{"formula": "Nd2PtO4", "sg": "Cmce", "case": "(010) surface, from the bulk band edges", "xc": "ML-HSE06", "remark": "4f levels left out", "ionisation energy [eV]": 5.44}
{"formula": "YMoN2", "sg": "Pmmn", "case": "(001) slab", "xc": "ML-r2SCAN", "r²SCAN adsorption energy of H [eV]": -0.66}
{"formula": "a-ZrO2/largely disordered Tl3Mo interface, with 7 interfacial O atoms per nm²", "xc": "ML-r2SCAN", "remark": "a learned potential made the glass", "ideal work of separation with unrelaxed surfaces [J/m^2]": 2.31}
{"formula": "Ca8Mg2NiPt", "sg": "P422", "case": "neutral Ni vacancy, Ni-rich", "xc": "ML-r2SCAN", "E_form [eV]": 0.37}
{"formula": "Co6GaSn", "sg": "P4/mmm", "case": "(103) slab", "xc": "ML-r2SCAN+rVV10", "work function φ [eV]": 4.62}
{"formula": "LaIr3Er2", "sg": "Pmmn", "xc": "ML-r2SCAN", "remark": "4f levels left out", "estimated band gap Eg [eV]": 0.00}
{"formula": "CsLaTe2", "sg": "R-3m", "case": "Nd on the La site, in the growth that favours it most", "xc": "ML-r2SCAN+rVV10 with HSE06 band edges", "remark": "further charges may be stable", "formation energy with the Fermi level at midgap [eV]": -0.01}
{"formula": "Ta6PtTe", "sg": "Pm-3", "case": "(111) slab", "xc": "ML-r2SCAN", "γ_surf [J/m^2]": 2.01}
{"formula": "Ta(110)–Re-terminated ReB2(0001) interface", "xc": "ML-r2SCAN+rVV10", "remark": "this method failed a lab check", "work of interfacial separation per unit area [J/m^2]": 5.73}
{"formula": "Ca2RhN2", "sg": "I4/mmm", "case": "(001) surface", "xc": "ML-RPBE", "RPBE-calculated oxygen adsorption energy ΔE_O* [eV]": 0.65}
{"formula": "a-Si0.67Ca0.33O0.98N0.46", "xc": "ML-r2SCAN with HSE06's shift", "remark": "a learned potential made the glass; this method failed a lab check", "estimated optical band gap (Tauc) [eV]": 5.37}
{"formula": "a-Al2O3/largely disordered AuGa interface", "xc": "ML-r2SCAN", "remark": "a learned potential made the glass", "ideal work of separation with unrelaxed surfaces [J/m^2]": 0.97}
{"formula": "monolayer SnSe2 supported on AuAl2(111)", "xc": "ML-r2SCAN+rVV10 with HSE06 band edges", "remark": "this method failed a lab check", "electron barrier height [eV]": 0.07}
{"formula": "LiCuCO3", "sg": "P2_1/c", "case": "(010) slab", "xc": "ML-r2SCAN", "ionisation energy [eV]": 4.42}
{"formula": "amorphous Fe51Mo18B22Se9", "xc": "ML-r2SCAN", "remark": "a learned potential made the glass", "density [g/cm^3]": 7.58}
{"formula": "Ti2Be18Al4Ge3O34", "sg": "P-1", "xc": "ML-r2SCAN, quasi-harmonic to first order", "direction-averaged linear expansion coefficient αL(300 K) computed with the r2SCAN functional [×10⁻⁶ K⁻¹]": 4.1}